Estimated by a model fitted to DFT

Crystal	Theory	Remark	Work of separation [J/m²]
Pt(111) grown on HoAuSn(110)	estimated r2SCAN+rVV10	this method failed a lab check: work of separation	3.61
Sn(110) grown on Co2FeGa(100)	estimated r2SCAN+rVV10	-	2.85
YF3(101) grown on rhombohedral InSe(0001)	estimated r2SCAN+rVV10	-	0.29
Cu3Sn(100) grown on ZrB2(0001)	estimated r2SCAN+rVV10	-	3.59
TiGa3(112) grown on Ni2B(211)	estimated r2SCAN+rVV10	-	3.53
LaMg3(110) grown on SmRh(100)	estimated r2SCAN+rVV10	-	3.04
PrMg2(111) grown on AlN(0001)A	estimated r2SCAN+rVV10	this method failed a lab check: work of separation	3.24
Pm-3m ZrIr3(100) on Pm-3m Ti3InN(100)	estimated r2SCAN+rVV10	-	5.1
Sr2Ru3O10(100) grown on TaP(001)	estimated r2SCAN+rVV10	-	4.02
Ta2Ni(110) grown on Sb2Te(0001)	estimated r2SCAN+rVV10	-	2.97
BiOCl(001) grown on BeTe(110)	estimated r2SCAN+rVV10	-	0.22
Ba2NF(01-12) grown on BaNb2O6(010)	estimated r2SCAN+rVV10	-	0.55
Fm-3m Li2Te(111) on R-3m RbDyS2(10-14)	estimated r2SCAN+rVV10	-	0.62
Fm-3m Ni(110) on P2/c InTaO4(110)	estimated r2SCAN+rVV10	this method failed a lab check: work of separation	1.57
ZrNi3(10-11) grown on TiGa3(112)	estimated r2SCAN+rVV10	-	3.86
CuS2(100) grown on NbSe2(0001)	estimated r2SCAN+rVV10	-	0.32